Surrogate-model predictions

compound; method; remark; result
cubic ZrC (100)/cubic ScPt₃ (100); ML-r2SCAN+rVV10; -; separation work 3.01 J/m2
tetragonal Ir₃Si (110)/hexagonal Ti₅Si₃ (101̄1); ML-r2SCAN+rVV10; -; separation work 6.14 J/m2
bcc Mo (110)/hexagonal Mo₂GaC (101̄0); ML-r2SCAN+rVV10; -; separation work 3.22 J/m2
hexagonal Zr₅Al₃C (101̄0)/L12 NbIr₃ (100); ML-r2SCAN+rVV10; -; separation work 5.66 J/m2
Pm-3m LaPd3(111) on Fm-3m Ir(111); ML-r2SCAN+rVV10; -; separation work 3.47 J/m2
bcc W (111)/cubic LiBr (110); ML-r2SCAN+rVV10; this method failed a lab check: work of separation; separation work 0.73 J/m2
Rh (111) in contact with rock salt-type BaO (001); ML-r2SCAN+rVV10; this method failed a lab check: a work of adhesion's change between two substrates; ideal work of separation (W_sep) 1.13 J/m2
I4/mmm Ba2SnO4(001) on Fm-3m SrF2(111); ML-r2SCAN+rVV10; -; separation work 0.34 J/m2
TiAl (101) in contact with Sc-terminated aluminium diboride-type ScB₂ (0001); ML-r2SCAN+rVV10; this method has passed no lab check, and failed one on pairs that react; ideal work of separation (W_sep) 3.08 J/m2
orthorhombic Ru₄Si₃ (001)/tetragonal PrSF (001); ML-r2SCAN+rVV10; this method failed a lab check: work of separation; separation work 1.5 J/m2
P-3m1 SrMg2Bi2(0001) on P-6m2 InSe(0001); ML-r2SCAN+rVV10; -; separation work 0.34 J/m2
tetragonal BaS₃ (001)/monoclinic ZnWO₄ (111); ML-r2SCAN+rVV10; -; separation work 0.35 J/m2
Pm-3m RbHgF3(110) on Pnma Ca3SiO(100); ML-r2SCAN+rVV10; -; separation work 3.13 J/m2
R-3m HgIn(11-20) on I4/mcm Ta2Ni(110); ML-r2SCAN+rVV10; -; separation work 2.92 J/m2
C15 YNi₂ (110)/tetragonal NiSi₃P₄ (102); ML-r2SCAN+rVV10; this method failed a lab check: work of separation; separation work 3.3 J/m2
orthorhombic Nb₅B₆ (010)/tetragonal NbAs (101); ML-r2SCAN+rVV10; -; separation work 3.68 J/m2